Formula	Symmetry	Functional	Remark	Result
HfPdSn(110) [F-43m] on a GeS(100) [Pnma] substrate	-	ML-r2SCAN+rVV10 with HSE06 band edges	-	valence offset (film less substrate) 0.56 eV
Sr8Pt7TiTe8O48	P312	ML-r²SCAN	-	electronic permittivity 3.98
Mg2Cu3B2O8	P-1	ML-r2SCAN+U	without LO-TO splitting	highest zone-center phonon frequency 1275 cm⁻¹
C2H6N8O4	P-1	ML-r2SCAN+rVV10	-	formation energy -0.10 eV per atom